All values below are estimates from a machine-learned model of what the named method would give, not calculations or measurements. Some random noise has been added.

Next is Ag(111) bonded to LaAlO3(10-14) (rhombohedral perovskite structure) with 12.3 atoms of Mg per square nanometre in between (remark: not checked against measurements), where ML-r2SCAN puts the impurity-modified work of separation at 1.08 J/m².
Here the interfacial segregation energy (energy at the preferred interface site, taking the semiconductor interior as zero) for a single N interstitial at the junction of Pd2Ga (relaxed from COD 8102983) and Si(110) (remark: an idealized interface) is given by ML-r2SCAN as about -1.2 eV.
We report the ML-r2SCAN relaxed work of separation (cost per unit area of detaching the film, with the impurity on the more favourable face) for the Ta(110)/Nb2O5(111) (B-type pentoxide structure) boundary decorated with 7.9e14 Si atoms per square centimetre (remark: not checked against measurements) as about 0.6 J/m².
As for a defect pair in germanium with an extra Al atom between lattice sites next to substitutional Al, the defect-pair binding energy (all species neutral, positive for attraction) with ML-HSE06 comes out at 1.70 eV.
For the relaxed work of separation (impurity left on the energetically preferred surface) of a film of Pb(001) on molybdenum disilicide-type WSi2(110) with 1.58 ML of S at the interface (remark: this method has passed no lab check, and failed one on pairs that react), ML-r2SCAN+rVV10 yields 0.9 J/m².
The table lists the ML-HSE06 neutral-state binding energy for the nearest-neighbour pair of substitutional Te on the O site and N substituting for O in HfO2 (Pca21) as about 1.2 eV.
ML-r2SCAN solute segregation energy (energy with the dopant at its preferred interface site less that with it in the semiconductor) for interstitial Co where amorphous Hf2La2O7 meets Si(001) (remark: an idealized interface; a learned potential made the glass): 0.1 eV.
Within the ML-HSE06 approximation, the neutral-pair binding energy (positive when the pair is more stable than its separate neutral parts) for a defect pair in SiGe, ordered as zinc blende (the real alloy is random) with Sn on the Si sublattice next to the vanadium-on-Si substitution takes the value 0.5 eV.
